Output of a DFT surrogate for possibly hypothetical materials (not simulated directly).

| crystal | symmetry | functional | result |
|---|---|---|---|
| K3GaSb2 | C2/m | ML-r²SCAN | magnetization M 0.000 μB per atom |
| Sr3CaMn2O5Se2 | I-4m2 | ML-r²SCAN | predicted volume deformation potential of the band gap aV -1.35 eV |